ML-r2SCAN predicts that Zr2Ni2Al [No. 71] has a hydrostatic bulk modulus of 143 GPa.
ML-r2SCAN gives La2Rh2Mo3 [No. 12] a hydrostatic bulk modulus of 124 GPa.
ML-r2SCAN predicts that Tb4ZrAl15 [No. 69] has a hydrostatic bulk modulus of 87 GPa.
ML-r2SCAN gives Sr2Si2Sn [No. 71] a hydrostatic bulk modulus of 47 GPa.
ML-r2SCAN predicts that Ca3Ni6PdB2 [No. 166] has a hydrostatic bulk modulus of 119 GPa.
ML-r2SCAN gives In6FeZn2 [No. 189] a hydrostatic bulk modulus of 55 GPa.
ML-r2SCAN predicts that La2Pt4GaGe3 [No. 115] has a hydrostatic bulk modulus of 135 GPa.
ML-r2SCAN gives PdIr2Ge2 [No. 139] a hydrostatic bulk modulus of 207 GPa.
ML-r2SCAN predicts that BaY3F11 [No. 2] has a hydrostatic bulk modulus of 84 GPa.
ML-r2SCAN+U gives V4O7F5 [No. 1] a hydrostatic bulk modulus of 29 GPa.
ML-r2SCAN predicts that CrPd6Au2 [No. 136] has a hydrostatic bulk modulus of 171 GPa.
ML-r2SCAN+U predicts that ZnNiRuO4 [No. 74] has a hydrostatic bulk modulus of 181 GPa.